These calculated values have been blurred a little, so none is exact.

Q: What is the approximate r2SCAN change in the band offsets of Si0.75Ge0.25 relative to Si for interstitial O at the Si0.75Ge0.25/Si(110) interface (1.19 × 10¹⁴ atoms per square centimeter) (remark: the alloy is an ordered stand-in)? A: 0.00 eV.
Q: What is the approximate r2SCAN change in the band offsets of AlAs relative to GaAs for P in place of As at the interface of AlAs on GaAs(001) (1.56×10¹⁴ per cm²)? A: 0.0 eV.
For Sn in place of Ge or Si at the interface of Ge on Si0.25Ge0.75(001) (1.59×10¹⁴ per cm²) (remark: the alloy is an ordered stand-in), the approximate r2SCAN change in the band offsets of Ge relative to Si0.25Ge0.75 is about 0.01 eV.
Our approximate r2SCAN estimate of the change in the band offsets of AlN relative to GaN for Sb incorporated on the N sublattice at the AlN-on-GaN(0001) interface (0.71 × 10¹⁴ atoms per square centimeter) is -0.1 eV.
Note that the approximate r2SCAN change in the band offsets of Al0.5Ga0.5As relative to GaAs for Sb incorporated on the As sublattice at the Al0.5Ga0.5As-on-GaAs(001) interface (1.56 × 10¹⁴ atoms per square centimeter) is about -0.01 eV.
Approximate r2SCAN change in the band offsets of GaP relative to Si for Sn_Si at the GaP/Si(001) heterointerface (1.69 × 10¹⁴ atoms per square centimeter): about 0.0 eV.
Based on approximate HSE06, the change in the band offsets of In0.25Ga0.75N relative to GaN for the Al-on-Ga or Al-on-In substitutional defect at the interface of In0.25Ga0.75N on (0001) GaN (2.85 × 10¹⁴ atoms per square centimeter) is estimated at 0.02 eV.
In the approximate r2SCAN description of the Si-on-Si0.75Ge0.25(001) heterojunction with Pb incorporated on an interfacial Ge or Si lattice site (0.83 × 10¹⁴ atoms per square centimeter) (remark: the alloy is an ordered stand-in), the change in the band offsets of Si relative to Si0.75Ge0.25 is 0.0 eV.
For a system consisting of Cl as an interstitial at the interface of In0.5Al0.5As on InP(001) (1.43×10¹⁴ per cm²) (remark: a nearly equal site gives another shift), the approximate HSE06 change in the band offsets of In0.5Al0.5As relative to InP is -0.06 eV.
Using approximate r2SCAN, we find that the change in the band offsets of Al0.25Ga0.75As relative to GaAs for Bi incorporated on the As sublattice at the Al0.25Ga0.75As-on-GaAs(001) interface (1.56 × 10¹⁴ atoms per square centimeter) is about 0.0 eV.
The approximate r2SCAN prediction for the change in the band-edge discontinuities (Ge side minus Si side) of tin substituted for germanium or silicon at the interface of Ge grown on Si(110) (1.59 × 10¹⁴ atoms per square centimeter) is 0.0 eV.
With approximate HSE06, the change in the band offsets of In0.5Ga0.5As relative to InP for the Sb-on-As or Sb-on-P substitutional defect at the interface of In0.5Ga0.5As on (001) InP (1.43 × 10¹⁴ atoms per square centimeter) is 0.0 eV.
Note that the approximate HSE06 change in the band offsets of Ge relative to Si0.25Ge0.75 for Ge on (001)-oriented Si0.25Ge0.75 with Pb occupying Ge or Si lattice sites at the interface (1.59 × 10¹⁴ atoms per square centimeter) (remark: the alloy is an ordered stand-in) is about 0.0 eV.
Using approximate r2SCAN, we find that the change in the band offsets of AlAs relative to GaAs for Bi in place of As at the interface of AlAs on GaAs(001) (0.78×10¹⁴ per cm²) is about 0.0 eV.
The predicted change in the band offsets of GaAs relative to Ge for Sn_Ge at the GaAs/Ge(110) heterointerface (1.46 × 10¹⁴ atoms per square centimeter), using approximate r2SCAN, is -0.01 eV.
The value we adopt for the approximate r2SCAN change in the band offsets of Si0.75Ge0.25 relative to Si of substitutional C on Ge or Si sites at the Si0.75Ge0.25/Si(001) interface (1.69 × 10¹⁴ atoms per square centimeter) (remark: the alloy is an ordered stand-in) is about 0.02 eV.
System: Bi incorporated on the As sublattice at the Al0.25Ga0.75As-on-GaAs(001) interface (1.56 × 10¹⁴ atoms per square centimeter); functional: approximate HSE06; change in the band offsets of Al0.25Ga0.75As relative to GaAs: 0.0 eV.
With the approximate HSE06 functional, the change in the band offsets of InAs relative to GaSb for B incorporated on the Ga sublattice at the InAs-on-GaSb(001) interface (1.33 × 10¹⁴ atoms per square centimeter) works out to 0.02 eV.
